{"compound": "Pd5CuAu4", "space_group": "P4/mmm", "method": "ML-DFT-r2SCAN", "theoretical density [g/cc]": 14.7}
{"compound": "LuZn6RhAu3Se", "space_group": "P-3", "method": "ML-DFT-r2SCAN", "bandgap calculated with spin–orbit coupling (SOC) [eV]": 0.00}